Neural-network predictions for real and hypothetical materials (not first-principles results):

According to ML-r2SCAN+rVV10, P4/nmm ThOSe(001) on R-3c Al2O3(0001), fit 2 (remark: this method failed a lab check) has a work of separation of 0.62 J/m².

According to ML-r2SCAN+rVV10, β-PbF2(110) on top of rhombohedral Al2O3(01-12) (remark: this method failed a lab check) has a work of separation of 1.27 J/m².

According to ML-r2SCAN+rVV10, tetragonal Sr2ZnN2(001) on top of monoclinic Nb2O5(100) (remark: this method failed a lab check) has a work of separation of 1.54 J/m².

According to ML-r2SCAN+rVV10, Cmcm ZrTe5(010) on Pm-3m PbTiO3(100) (remark: this method failed a lab check) has a work of separation of 0.36 J/m².

According to ML-r2SCAN+rVV10, orthorhombic FeSe2(101) on top of orthorhombic CaH2(001) (remark: this method failed a lab check) has a work of separation of 0.89 J/m².

At the ML-r2SCAN+rVV10 level, cubic La2Hf2O7(110) on top of tetragonal AgGaS2(101) (remark: this method failed a lab check) shows a work of separation of 0.80 J/m².

According to ML-r2SCAN+rVV10, tetragonal BaWO4(001) on top of hexagonal WC(10-10) (remark: this method failed a lab check) has a work of separation of 0.71 J/m².

According to ML-r2SCAN+rVV10, tetragonal HfSiS(001) on top of cubic C(111) (remark: this method failed a lab check) has a work of separation of 1.97 J/m².